This document contains no calculations or measurements, only machine-learned estimates of what each named method would give. Some random noise has been added.

Property: energy of segregation (dopant at the optimal interface site minus dopant in the semiconductor); system: the Pt3Pb/Si(001) interface with the N-on-Si substitution (remark: an idealized interface); ML-r2SCAN value: about -2.0 eV.
We report the ML-HSE06 pair binding energy (neutral charge states, negative if unbound) for a single Cl atom replacing Ge in the first coordination shell of one Ta atom in an interstitial position in germanium as 2.20 eV.
For a system consisting of S at an interstitial site at the Cd/Si(001) interface (remark: an idealized interface), the ML-r2SCAN best-site segregation energy (interface minus semiconductor interior) is -2.5 eV.
For the dopant segregation energy (best interface site relative to the semiconductor interior, negative if the interface is preferred) of one In atom in place of a host Si atom at the Sn/Si(001) interface (remark: an idealized interface), ML-r2SCAN yields -0.9 eV.
As for the first-neighbour pair formed by the Ta interstitial and one Ba atom in place of a host Ga atom in β-Ga2O3, the neutral-pair binding energy (positive when the pair is more stable than its separate neutral parts) with ML-HSE06 comes out at 4.2 eV.
Entry for Cd(0001)/B-ended Ta2B(001) (CuAl2 structure) with 4.0 atoms of Cr per square nanometre between film and substrate (remark: this method has passed no lab check, and failed one on pairs that react): ML-r2SCAN+rVV10 relaxed separation work (lower of the values for leaving the impurity on the film or on the substrate) = about 2.5 J/m2.
For the defect in Ge made by adding one Co atom in an interstitial position to the vacancy-dopant cluster Al2V, the ML-HSE06 neutral-interstitial binding energy is 2.72 eV.
In the ML-r2SCAN+rVV10 description of a layer of In(101) on a substrate of rock salt-type VN(001) with 9.7 atoms of Zr per square nanometre sandwiched between them (remark: this method has passed no lab check, and failed one on pairs that react), the work of separation after relaxation is about 2.8 J/m2.
Within the ML-r2SCAN+rVV10 approximation, the film-substrate work of separation (including relaxation, with the impurity remaining on the surface where it is more stable) for the Rh(111)/delafossite-type PtCoO2(01-12) interface with F at an areal density of 2.9 nm^-2 (remark: this method has passed no lab check, and failed one on pairs that react) takes the value 2.4 J/m².
If you need the binding energy for Zr occupying one Mo site with the Bi-on-Mo substitution as its nearest neighbour in monolayer MoS2 (remark: all defects neutral), ML-HSE06 gives about 1.0 eV.
In the case of the 1NN complex of one Ru atom adsorbed on the sheet with Si substituting for S in monolayer MoS2, the binding energy (separated minus paired, all defects neutral) from ML-HSE06 is 3.1 eV.
Result for the WSi2/SiGe(001) heterointerface hosting Cr at an interstitial site (remark: an idealized interface), ML-r2SCAN level, energy of segregation (dopant at the optimal interface site minus dopant in the semiconductor): about -2.33 eV.
